Ba₅S₈ (space group C2/m), (101̄) face, from the bulk band edges / ML-HSE06 / E_vac − E_CBM: 1.92 eV
CuPb₂O₂(PO₄)₂ (space group P2₁/c), (010) face, from the bulk band edges / ML-r2SCAN / E_vac − E_CBM: 6.10 eV
PrSeF (space group P63/mmc), (10-10) surface, from the bulk band edges / ML-r2SCAN (remark: 4f levels left out) / E_vac − E_CBM: 3.56 eV
Sr₂BeF₆ (space group P3̄m1), (101̄0) face, from the bulk band edges / ML-r2SCAN / E_vac − E_CBM: -0.42 eV
LuMg₃O₉ (space group P2₁/m), (001) face, from the bulk band edges / ML-HSE06 / E_vac − E_CBM: 4.21 eV
MnTiO₄ (space group P2/m), (001) face, from the bulk band edges / ML-HSE06 / E_vac − E_CBM: 5.84 eV
Cu₃Cr₇O₁₉ (space group P6₃/m), (0001) face, from the bulk band edges / ML-HSE06 / E_vac − E_CBM: 5.95 eV
KCdZrF₇ (space group Cmcm), (010) face, from the bulk band edges / ML-r2SCAN / E_vac − E_CBM: 1.51 eV
Ag2SeS3 (space group Cmc21), (110) surface, from the bulk band edges / ML-r²SCAN+rVV10 / E_vac − E_CBM: 4.15 eV
LiSrGaN₂ (space group C222), (111) face, from the bulk band edges / ML-r2SCAN / E_vac − E_CBM: 0.62 eV
Sc₂SnSe₄ (space group Fd3̄m), (100) face, from the bulk band edges / ML-HSE06 / E_vac − E_CBM: 3.66 eV
Zn2CdTeSe2 (space group Cmc21), (010) surface, from the bulk band edges / ML-r²SCAN+rVV10 / E_vac − E_CBM: 4.19 eV
Na₂VF₆ (space group P4₂/mnm), (001) face, from the bulk band edges / ML-r²SCAN+U / E_vac − E_CBM: 4.27 eV
La(BaO₄)Cl (space group P2₁/c), (102̄) face, from the bulk band edges / ML-HSE06 / E_vac − E_CBM: 0.91 eV
Sr₆As₃P (space group P2₁/c), (001) face, from the bulk band edges / ML-HSE06 / E_vac − E_CBM: 1.82 eV
In₂WO₆ (space group P4₂/mnm), (101) face, from the bulk band edges / ML-HSE06 / E_vac − E_CBM: 4.75 eV
PbTi₃O₈ (space group P1̄), (010) face, from the bulk band edges / ML-HSE06 / E_vac − E_CBM: 5.13 eV
Mg₂SnSiAs₄ (space group I4̄), (123) face, from the bulk band edges / ML-r2SCAN / E_vac − E_CBM: 3.80 eV
Rb₂MnSiS₄ (space group Pmn2₁), (120) face, from the bulk band edges / ML-HSE06 / E_vac − E_CBM: 1.24 eV
BaTi₂(P₂O₇)₂ (space group C2/c), (010) face, from the bulk band edges / ML-HSE06 / E_vac − E_CBM: 3.05 eV
In₃Ta₃O₆(BO₃)₂ (space group P6̄2m), (112̄1) face, from the bulk band edges / ML-r2SCAN / E_vac − E_CBM: 3.94 eV
Cr₂(SO₄)₃ (space group R3̄), (101̄1) face, from the bulk band edges / ML-r2SCAN / E_vac − E_CBM: 4.97 eV
FeSe₂ (space group Pnnm), (101) face, from the bulk band edges / ML-r2SCAN / E_vac − E_CBM: 4.09 eV
Ca2Ta2Te2O13 (space group P-1), (10-2) surface, from the bulk band edges / ML-r2SCAN / E_vac − E_CBM: 4.16 eV
BaHI (space group P4/nmm), (001) face, from the bulk band edges / ML-r²SCAN+rVV10 / E_vac − E_CBM: 2.83 eV
Fe₂(SeO₄)₃ (space group R3̄), (011̄2) face, from the bulk band edges / ML-HSE06 / E_vac − E_CBM: 6.11 eV
InO (space group Pnnm), (100) face, from the bulk band edges / ML-HSE06 / E_vac − E_CBM: 4.73 eV
CoY₇I₁₂ (space group R3̄), (112̄0) face, from the bulk band edges / ML-HSE06 / E_vac − E_CBM: 3.63 eV
KAcHfO4 (space group I4mm), (101) surface, from the bulk band edges / ML-r2SCAN / E_vac − E_CBM: 0.24 eV
AgTi₄(PO₄)₆ (space group P1̄), (001) face, from the bulk band edges / ML-r2SCAN / E_vac − E_CBM: 7.87 eV
BaV₂O₆ (space group C2/m), (101̄) face, from the bulk band edges / ML-HSE06 / E_vac − E_CBM: 4.11 eV
Ba₂SeS (space group R3̄m), (011̄5) face, from the bulk band edges / ML-r²SCAN+rVV10 / E_vac − E_CBM: 2.34 eV